Formula, Space group, Theory, Result
Pt3Ta2, P21/m, ML-r2SCAN+rVV10, atomization energy per atom 7.57 eV atom⁻¹
AcCsSe4Ti, P21/m, ML-r2SCAN + spin-orbit coupling, linear-in-k valence-band spin-splitting parameter 0.0000 eV Å